Surrogate-model predictions

Formula	Case	Functional	Binding energy (attraction positive) for C_O(+2) + Nb_Hf(+1) → C_O–Nb_Hf(+3) [eV]
ferroelectric orthorhombic HfO2	Nb substituting for Hf beside C at an O site	ML-predicted HSE06	0.79